Rough figures, taken from calculations and perturbed at random.

In approximate r2SCAN, the energy of vacancy formation associated with In migration by the vacancy mechanism in Rh (Fm-3m, fcc, on Rh's site, paired with a vacancy of Rh) is about 1.65 eV.
Using approximate r2SCAN, we find that the energy of vacancy formation for vanadium migration by the vacancy mechanism in Mo (Im-3m, bcc, on Mo's site, paired with a vacancy of Mo) is 2.8 eV.
The approximate r2SCAN data give the energy of vacancy formation for diffusion of molybdenum-site zirconium via molybdenum vacancies in bcc Mo as about 3.16 eV.
The energy of vacancy formation for diffusion of platinum-site zinc via platinum vacancies in fcc Pt, according to approximate r2SCAN, is about 0.78 eV.
Q: What is the approximate r2SCAN energy of vacancy formation for Zr migration by the vacancy mechanism in Ru (P63/mmc, hcp, on Ru's site, paired with a vacancy of Ru)? A: 3.38 eV.
For diffusion of molybdenum-site zirconium via molybdenum vacancies in bcc Mo, the approximate r2SCAN energy of vacancy formation is 3.44 eV.
The short answer is that the approximate r2SCAN energy of vacancy formation for diffusion of molybdenum-site ruthenium via molybdenum vacancies in bcc Mo is about 2.89 eV.
Method: approximate r2SCAN; property: energy of vacancy formation; structure: diffusion of nickel-site tungsten via nickel vacancies in fcc Ni; value: about 1.91 eV.
What does approximate r2SCAN give for the energy of vacancy formation of diffusion of silver-site zirconium via silver vacancies in fcc Ag? about 0.86 eV.
If you need the energy of vacancy formation for diffusion of tantalum-site silicon via tantalum vacancies in bcc Ta, approximate r2SCAN gives about 3.3 eV.
With approximate r2SCAN, the energy of vacancy formation for diffusion of platinum-site silver via platinum vacancies in fcc Pt is 0.39 eV.
We consider diffusion of gold-site molybdenum via gold vacancies in fcc Au, for which the approximate r2SCAN energy of vacancy formation is about 0.51 eV.
For the energy of vacancy formation for diffusion of gold-site silver via gold vacancies in fcc Au, the approximate r2SCAN value is about 0.60 eV.
As for diffusion of silver-site vanadium via silver vacancies in fcc Ag, the energy of vacancy formation with approximate r2SCAN comes out at 0.9 eV.
